{"formula": "Ta–Fe–B–P glass (7 at.% Ta, 5 at.% Fe, 30 at.% B and 58 at.% P)", "xc": "ML-DFT-r2SCAN", "remark": "a learned potential made the glass", "formation energy [eV atom⁻¹]": -0.15}
{"formula": "Te0.56La0.44Ox glass", "xc": "ML-DFT-r2SCAN", "remark": "a learned potential made the glass", "total dielectric constant (electronic + ionic)": 17.8}